Output of a DFT surrogate for real and hypothetical materials (not calculations):

* Ga2AsSb(110) with a VPt2 overlayer: ML-r2SCAN with HSE06 band edges (remark: this method failed a lab check) φ_Bn 0.17 eV
* Ag(110) contact to monolayer MoSi2N4: ML-r2SCAN+rVV10 rigid work of separation 0.43 J/m2
* a-Ge–Si–Sb–S (24 at.% Ge, 27 at.% Si, 44 at.% Sb and 5 at.% S): ML-r2SCAN+rVV10 (remark: a learned potential made the glass) gravimetric density 5.02 g/cm³
* LiFe3(SO4)2(OH)6 in R-3m, #166: ML-r2SCAN+U estimated VBM–CBM gap 2.33 eV
* ordered Al0.5Ga0.5O in F-43m, #216, substitutional iron impurity at the gallium site: ML-DFT-HSE06 (remark: further charges may be stable) (−1/0) charge transition level above the VBM 1.64 eV
* TaPdGa in I4mm, #107, Ga–Ta antisite pair, charge: 0: ML-DFT-r2SCAN formation energy of a pair of neighbouring anti-site defects 1.60 eV
* Be2PN3 in Cmc21, (100) surface, from the bulk band edges: ML-DFT-r2SCAN ionization potential (IP) 6.65 eV
* CsMn4F12 in R-3, #148: ML-DFT-HSE06 estimated VBM–CBM gap 0.40 eV
* SrSc2Se4 in Pnma, #62, substitutional magnesium impurity at the scandium site: ML-DFT-HSE06 (remark: further charges may be stable) (−1/0) charge transition level above the VBM 0.01 eV
* K2CaMo2Se2Br6 in P-1: ML-DFT-r2SCAN static ε_r 7.1
* MnPdIn2 in Cmcm, #63: ML-DFT-r2SCAN (remark: without LO-TO splitting) highest Γ-point phonon frequency 189 1/cm
* CdFe6MoWCl12O9 in P-421m, #113, cadmium-on-tungsten antisite defect, in the growth that favours it most: ML-r2SCAN+rVV10 with HSE06 band edges (remark: further charges may be stable) defect formation energy at mid-gap 3.46 eV